Learned estimates of DFT results for real and hypothetical materials (not calculations):

| Compound | Symmetry | Method | N(EF) [per eV per atom] |
|---|---|---|---|
| BaSr7Mg4Ir16 | P1 | ML-r²SCAN | 0.645 |
| La2Hf8In4Ni21Au6 | Cmm2 | ML-r²SCAN | 0.467 |
| Ga2Cu2Ni2Ge3 | Pmmn | ML-r²SCAN | 0.303 |
| Ca3BaZn8 | R3m | ML-r²SCAN | 0.489 |